# Learned estimates of DFT results

Calculations on the (101) surface of orthorhombic NiZrAs [Pnma] with ML-DFT (r2SCAN) yield a workfunction of 3.6 eV.
With ML-DFT (r2SCAN), we obtain for the (10-12) surface of hexagonal Y2H2S [P6_3/mmc] a workfunction of 2.8 eV.
Calculations on the (001) surface of orthorhombic ZnOs [Pmma] with ML-DFT (r2SCAN) yield a workfunction of 4.3 eV.
With ML-DFT (r2SCAN), we obtain for the (321) surface of V5Fe2Si [Pn-3m] a workfunction of 4.0 eV.